| crystal | symmetry | theory | remark | highest optical phonon frequency at Γ [cm-1] |
|---|---|---|---|---|
| cubic intermetallic Ta6Ni16Al7 | Fm-3m | ML-r²SCAN | without LO-TO splitting | 429 |